Machine-learning estimates, not calculations

cubic LaP(100)/hexagonal CdSe(10-10); estimated r2SCAN+rVV10; work of interfacial separation: 0.72 J/m^2